Values estimated by a neural network (not calculations)

amorphous Si0.5Y0.5O1.5N0.17 on 4H-SiC was studied in ML-r2SCAN with hybrid band edges (remark: a learned potential made the glass; this method failed a lab check), where its electron barrier equals 1.51 eV.
a crystalline ScRu/Al$_2$O$_3$ gate stack was studied in ML-DFT (r2SCAN) (remark: a learned potential made the glass; this method failed a lab check), where its effective work function equals 3.71 eV.
A (0001)-oriented surface of Al$_3$C$_2$ (P-3m1) was studied in ML-DFT (r2SCAN), where its work function equals 3.33 eV.
Within ML-DFT (r2SCAN), CoCs$_2$H$_6$Na (Fm-3m) is found to have an estimated band gap of 2.31 eV.
Ag$_2$CdLiPdTc (P3m1) was studied in ML-hybrid DFT (HSE06), where its estimated band gap equals 0.00 eV.
Within ML-DFT (r2SCAN), crystalline Ta3YN4 on amorphous ZrO2 with 4.5 O/nm² between them (remark: a learned potential made the glass; this method failed a lab check) is found to have an effective work function of 3.95 eV.
Within ML-DFT (r2SCAN), Al$_2$As$_2$O$_8$Pd (C2/m) (300 K) is found to have an isotopically pure lattice thermal conductivity of 15.0 W/(m K).
Niobium on the tantalum site in Li$_4$NbO$_{12}$Ta$_3$ (R3) was studied in ML-hybrid DFT (HSE06) (remark: further charges may be stable), where its transition level above valence band (0/-1) equals 4.67 eV.
Within an ML model of a dielectric-dependent hybrid with spin–orbit coupling, the interface of Ba$_{0.5}$Ca$_{0.5}$TiO$_3$ with CaHf$_{0.5}$Ti$_{0.5}$O$_3$, pseudomorphic on Ba$_{0.5}$Sr$_{0.5}$HfO$_3$(001) (remark: this method failed a lab check) is found to have an electron barrier from the first layer into the second of 0.89 eV.
Within ML-DFT (r2SCAN), Mn$_6$RuSn (P-1) is found to have a plasma frequency of 2.38 eV.
Within ML-DFT (r2SCAN), strontium plutonate (C2) is found to have a bulk modulus of 117 GPa.
Within ML-DFT (r2SCAN), SrBi2O6 (P-31m) (at 300 K) is found to have an isotopically pure lattice thermal conductivity of 5.8 W/(m K).